README: all listed values are machine-learned estimates of what the stated method would give and should not be cited as calculations or measurements. Some random noise has been added.

As for one P atom in place of a host Si atom placed at the LaGe-on-Si(110) interface (remark: an idealized interface), the dopant segregation energy (positive if the dopant prefers the semiconductor interior to every interface site) with ML-predicted r2SCAN comes out at about -1.4 eV.
With ML-predicted r2SCAN, the relaxed separation work (lower of the values for leaving the impurity on the film or on the substrate) for Pt(111) on CuAl2-type Ni2B(101) with H at a dose of 7.3e14 cm^-2 trapped beneath the film (remark: not checked against measurements) is 2.70 J/m2.
Property: pair binding strength (energy by which the neutral pair lies below its separate neutral constituents); system: LaAlO3 (R-3c) containing S at an interstitial site and substitutional Ta on the Al site as nearest neighbours; ML-predicted HSE06 value: 4.3 eV.
For a system consisting of interstitial Cl at an interface site in the MoNi4 (relaxed from COD 1523776)/Ge(001) stack (remark: an idealized interface), the ML-predicted r2SCAN segregation energy (best interface site versus semiconductor bulk, negative values favour pile-up) is -2.7 eV.
For the RuAl(110)-on-YF3(001) (β-YF3 structure) interface carrying an amount of O equivalent to 0.79 ML (remark: not checked against measurements), the relaxed work of adhesion at the ML-predicted r2SCAN level of theory is about 1.1 J/m2.
This section concerns Be occupying one Si site at the boundary between SiGe(110) and a film of ScNi5 (relaxed from COD 1523295) (remark: an idealized interface), whose segregation energy per atom (most stable interface position minus a position inside the semiconductor) in ML-predicted r2SCAN is about -1.2 eV.
The ML-predicted HSE06 complex binding energy (sum of the two neutral formation energies minus that of the neutral pair) for a complex of O on the Mo sublattice and an adsorbed Cu atom at nearest-neighbour separation in monolayer MoTe2 is 1.8 eV.
The value we adopt for the ML-predicted HSE06 binding energy of the added interstitial of the complex formed when the Ag_i defect joins a single Be3V defect in Ge (Fd-3m) (remark: all defects neutral) is 3.0 eV.
For the interface between Nb(110) and ζ-Fe2N-type Mo2C(111) containing 1/2 ML of Cl (remark: not checked against measurements), the work of separation after relaxation at the ML-predicted r2SCAN level of theory is 0.7 J/m².
What does ML-predicted HSE06 give for the overall cluster binding energy (all species neutral, positive when more stable than the fully separated parts) of a cluster of two Ge substituted next to a vacancy in Si (Fd-3m)? 1.0 eV.
ML-predicted r2SCAN puts the segregation energy (dopant energy at the best interface site minus that inside the semiconductor) for interstitial Ta where ZrGa2 meets Ge(001) (remark: an idealized interface) at -3.1 eV.
If ML-predicted HSE06 is used for the nearest-neighbour configuration of the P_Si substitutional defect and the Y_Ge substitutional defect in SiGe (F-43m), the resulting association energy (energy released on pairing, with all species neutral) is 2.16 eV.
The value we adopt for the ML-predicted HSE06 pair binding energy of a complex of Y substituting for Zn and a vacancy on the Ga sublattice at nearest-neighbour separation in InGaZnO4 (P2/m) (remark: all defects neutral) is 2.8 eV.
Result for the Ti(0001)-on-bismite-type Bi2O3(-101) interface carrying Mg at a dose of 5.0e14 cm^-2 (remark: this method failed a lab check: a work of adhesion's change between two substrates), ML-predicted r2SCAN+rVV10 level, relaxed work of adhesion: 4.84 J/m².
Next is the first-neighbour pair formed by Bi at a site normally held by As and a single Bi atom replacing As in GaAs (remark: all defects neutral), where ML-predicted HSE06 puts the defect-pair binding energy at -0.1 eV.
Evaluating the attachment energy (one extra neutral interstitial joining a neutral cluster, positive if bound) for a vacancy decorated with three B on adjacent substitutional sites in Si with one B atom in an interstitial position attached with ML-predicted HSE06 gives 5.04 eV.
The ML-predicted r2SCAN value of the interfacial dopant segregation energy for the Te_Si substitutional defect at the interface of Zr2Cu (relaxed from COD 1524981) on Si(111) (remark: an idealized interface) is about -2.0 eV.
